| Compound | Space group | Case | Theory | Remark | Result |
|---|---|---|---|---|---|
| S in Co at 600 K | - | - | ML-r2SCAN | - | grain boundary segregation free energy -1.05 eV |
| Mg4AgRh5 | P4/mmm, no. 123 | - | ML-r2SCAN | - | bulk modulus 134 GPa |
| Rb2Mn3Nb2Si3O18 | P-6c2, no. 188 | - | ML-HSE06 | - | high-frequency relative permittivity 3.96 |
| Si3As4 | Pmn21 | - | ML-r2SCAN | - | ΔHf -0.04 eV per atom |
| Hf5Mo2N8 | Cmmm | - | ML-r2SCAN | - | bulk modulus 263 GPa |
| amorphous Ba0.44Si0.29Al0.27O1.001N0.282 | - | - | ML-r²SCAN+rVV10 | a learned potential made the glass | elastic modulus 67 GPa |
| Cu2HgTeS4 | I-42m | interstitial Au | an ML model of the study of a defect (r²SCAN, against HSE06's band edges) | further charges may be stable | defect formation energy (DFE) with EF at the center of the band gap, under defect-favoring growth conditions 1.16 eV |
| CoInO3 | Cmcm, no. 63 | - | ML-r2SCAN | - | bulk modulus 211 GPa |
| La3CuSnS7 | P63, no. 173 | Na interstitial defect (Na_i), in the growth that favours it most | ML-r²SCAN with HSE06 band edges | further charges may be stable | energy of defect formation with the Fermi level at the gap centre 1.26 eV |
| Hg in Ta at 600 K | - | - | ML-r2SCAN | - | grain boundary segregation free energy -0.50 eV |
| amorphous Ge27As19Te42Sb12 | - | - | ML-r2SCAN | a learned potential made the glass | static k value 27.3 |
| Cu2O | Pn-3m | C on O's site | ML-HSE06 | further charges may be stable | (0/1-) defect level above the top of the valence band 1.05 eV |
| AlB3O6 | Pnma, no. 62 | - | ML-PBE0 | - | high-frequency relative permittivity 2.41 |
| GeB4Se4 | I-4 | - | ML-GW (G0W0@r²SCAN) | - | estimated band gap 2.44 eV |
| amorphous Ag7Te14Se79 | - | - | ML-r²SCAN+rVV10 | a learned potential made the glass | elastic modulus 16.9 GPa |
| Na4Sm6OsI14 | P4/mnc, no. 128 | - | ML-r²SCAN+rVV10 | - | ΔHf -1.43 eV per atom |